Estimates, from a fitted model

# ML-estimated fundamental band gap [electron-volts]
In0.04Ga0.96N = 3.10
NaDySe2 = 3.04
CsTaO(OH)4 (No. 2) = 4.74
NaBi(PSe3)2 = 1.43
Gd2AlNbO7 = 4.26
DyIO4 = 3.89
RbY(CO3)2 = 6.01
LiInTe3O8 (P-1) = 3.96
Y1.84Er0.16Ga0.33BiS5 = 1.62
AgCuHgSiSe4 = 1.24
HgP3 = 0.82
AgBi2.6Y0.4S5 = 0.96
Hf0.99Mn0.01S2 = 2.02
NdMn2Ge18N15O8 = 2.62
Co3Sn0.43In1.57O2 = 0.85
Si4InTe3 (No. 140) = 0.98